Calculated results with some random noise added

Within approximate r2SCAN, W on interstitial sites in charge state +6 in InGaZnO4 (ordered crystalline) (remark: In r2SCAN a form with the displaced host atom further from the guest, or the host further rearranged, lies up to 2.0 eV below the lowest compact form) is found to have a migration barrier (along [0 1 0]) of 1.54 eV.
Within approximate HSE06, a single S atom replacing P and a single P vacancy on neighbouring sites in zinc-blende InP (remark: the host may rearrange around S_P–v_P(0)) is found to have a binding energy (positive if they attract) (S_P(+1) + v_P(-1) → S_P–v_P(0)) of 0.19 eV.
Within approximate HSE06, the first-neighbour pair formed by Nb at a site normally held by Hf and the Y-on-Hf substitution in monoclinic HfO2 is found to have a binding energy in the neutral charge state of 2.96 eV.
The nearest-neighbour configuration of a single C vacancy and Ge occupying one C site in C in Fd-3m was studied in approximate HSE06, where its energy gain upon Ge_C(0) + v_C(0) → Ge_C–v_C(0) equals 6.25 eV.